Al7InCu3P3N14 in Pmn21
functional: ML-r2SCAN+rVV10
m_e*: 0.5 m₀

In0.5Al0.5As0.3125P0.6875–aluminum arsenide heterointerface, coherently strained to (001)-oriented GaP
functional: ML-HSE06+SOC
remark: this method failed a lab check
barrier height for holes going from In0.5Al0.5As0.3125P0.6875 to AlAs: 0.0 eV